Estimates for ideal, clean interfaces

Crystal  Theory  Remark  Result
Pnma Ni2Si(100) on Fm-3m SrO(100)  estimated r²SCAN+rVV10  this method failed a lab check: work of separation  ideal work of separation (W_sep) 1.69 J/m2
film of CaTe(100) (Fm3̄m) on Cu₂CdSnTe₄(001) (I4̄2m)  estimated r²SCAN+rVV10  -  ideal work of separation (W_sep) 0.63 J/m2
P63/mcm Zr5Al3C(10-10) on P-3m1 MgO2H2(0001)  estimated r²SCAN+rVV10  this method failed a lab check: work of separation  ideal work of separation (W_sep) 0.4 J/m2
film of VRh₃(111) (Pm3̄m) on NiAl(111) (Pm3̄m)  estimated r²SCAN+rVV10  -  ideal work of separation (W_sep) 4.19 J/m2
Na(110) on Si-ended Ti3SiC2(0001) (312 MAX structure)  estimated r²SCAN+rVV10  this method has passed no lab check, and failed one on pairs that react  separation work 1.37 J/m2
film of Fe₃Al₂Si₄(010) (Cmcm) on Ga₂O₃(011̄2) (R3̄c)  estimated r²SCAN+rVV10  this method failed a lab check: work of separation  ideal work of separation (W_sep) 1.91 J/m2
CuPd(110) on ReO3(110) (rhenium trioxide structure)  estimated r²SCAN+rVV10  this method has passed no lab check, and failed one on pairs that react  separation work 0.91 J/m2
R-3m Bi(01-12) on Im-3m W(110)  estimated r²SCAN+rVV10  -  ideal work of separation (W_sep) 2.64 J/m2
film of PtSi(011) (Pnma) on MoSe₂(0001) (P6₃/mmc)  estimated r²SCAN+rVV10  this method failed a lab check: work of separation  ideal work of separation (W_sep) 0.65 J/m2
SnO₂(110) with a Ce(001) overlayer  estimated r²SCAN+rVV10  this method failed a lab check: a work of adhesion's change between two substrates  separation work 3.27 J/m2
film of NdZn(100) (Pm3̄m) on PbBrF(001) (P4/nmm)  estimated r²SCAN+rVV10  this method failed a lab check: work of separation  ideal work of separation (W_sep) 1.33 J/m2
Al(001) on TiB(210) (FeB structure)  estimated r²SCAN+rVV10  this method has passed no lab check, and failed one on pairs that react  separation work 3.26 J/m2
film of ZrAl₃(001) (I4/mmm) on Cu₂CdSnTe₄(001) (I4̄2m)  estimated r²SCAN+rVV10  this method failed a lab check: work of separation  ideal work of separation (W_sep) 1.31 J/m2
film of CuAu(110) (P4/mmm) on MoC(112̄0) (P6̄m2)  estimated r²SCAN+rVV10  -  ideal work of separation (W_sep) 3.02 J/m2
film of Ti₅Si₄(001) (P4₁2₁2) on Ca₃BiN(110) (Pm3̄m)  estimated r²SCAN+rVV10  this method failed a lab check: work of separation  ideal work of separation (W_sep) 1.99 J/m2
film of CuGaTe₂(110) (I4̄2d) on LiAlSi(110) (F4̄3m)  estimated r²SCAN+rVV10  -  ideal work of separation (W_sep) 1.44 J/m2
film of NbRh₃(111) (Pm3̄m) on Nb₂AlC(0001) (P6₃/mmc)  estimated r²SCAN+rVV10  -  ideal work of separation (W_sep) 5.47 J/m2
film of Ta₅Ge₃(110) (I4/mcm) on BaAg₅(0001) (P6/mmm)  estimated r²SCAN+rVV10  -  ideal work of separation (W_sep) 2.51 J/m2
C2/m NbSb2(10-1) on Fm-3m LaBi(100)  estimated r²SCAN+rVV10  -  ideal work of separation (W_sep) 0.8 J/m2
film of Ti(0001) (P6₃/mmc) on Pt₂Te₃(0001) (R3̄m)  estimated r²SCAN+rVV10  -  ideal work of separation (W_sep) 2.24 J/m2
film of IrO₂(110) (P4₂/mnm) on ZnCl₂(110) (Pna2₁)  estimated r²SCAN+rVV10  this method failed a lab check: work of separation  ideal work of separation (W_sep) 1.11 J/m2
film of VP(101̄0) (P6₃/mmc) on TmMg(110) (Pm3̄m)  estimated r²SCAN+rVV10  -  ideal work of separation (W_sep) 2.76 J/m2
film of SrNbO₃(100) (Pnma) on Zr₅Si₃(101̄0) (P6₃/mcm)  estimated r²SCAN+rVV10  -  ideal work of separation (W_sep) 2.37 J/m2
film of HfW₂(100) (Fd3̄m) on SrPd₂(110) (Fd3̄m)  estimated r²SCAN+rVV10  -  ideal work of separation (W_sep) 3.64 J/m2